Machine-learning estimates, not calculations

| compound | method | remark | work of separation W_sep [J m-2] |
|---|---|---|---|
| FeNi3 (111) [Pm-3m]/SrZn2As2 (0001) [P-3m1] | estimated r2SCAN+rVV10 | this method failed a lab check: work of separation | 2.15 |